A fitted model's guesses for known or invented materials

Y5Ag3Ir7Pd intermetallic (space group No. 6) was studied in ML-r²SCAN, where its Im ε_inter at ħω = 0.75 eV equals 53.